nickel(II) bromate in P21, at a temperature of 300 K | ML-r²SCAN | lattice thermal conductivity: 1.81 W m-1 K-1
LaMnTl11 in C2/m | ML-r²SCAN | second-order elastic constant C44: 12.3 GPa
Tm3As2S in Immm | ML-r²SCAN (remark: 4f moments left out) | magnetization M: 0.000 μ_B/atom
NiPd8Au2 in C2/m | ML-r²SCAN | N(EF): 0.87 per eV per atom
La4TaCu4Ge2B3 in Pm | ML-r²SCAN | vl: 4.51 km s⁻¹
Si3Ni6Sn2Sb4 in Cm | ML-r²SCAN | optical reflectivity R at 633 nm: 58.1 %
Hg(CdF6)F in Imma | ML-r²SCAN | second-order elastic constant C33: 32 GPa
Co4AuGe5 in Im-3m | ML-r²SCAN | magnetic transition temperature from mean-field theory (MFT): 162 K
Ti2RhZn8 in C2/m | ML-r²SCAN | opaque-surface solar absorptance α_sol: 43.0 %
BaTl2GeS6 in P1 | ML-r²SCAN | unsigned hydrostatic piezo coefficient dh: 10.47 pC/N
yttrium thiophosphate in P-1 | ML-r2SCAN and r2SCAN+rVV10 | ε0 − ε∞: 2.97
Cs3Na(O2)4 in I-42m | ML-r2SCAN+rVV10 shifted to the HSE06 gap | α at 589 nm (direct transitions only): 0.0 per μm
lanthanum(0001) [P63/mmc] contact to AlInN2(110) [Pmc21] [wurtzite (10-10)] | ML-r2SCAN+rVV10 with HSE06 band edges (remark: this method failed a lab check) | Schottky barrier height for holes: 2.00 eV
Al2GeTe in I-42d | ML-r²SCAN | shear-wave speed cs: 2.87 km s⁻¹
AgRu(VO4)2 in C2/m | ML-r²SCAN | log-log slope of magnetic moment versus volume: 0.05
Ta3CoAs3Os2 in Im-3m | ML-r²SCAN | maximum sphere-projected spin moment: 0.94 Bohr magnetons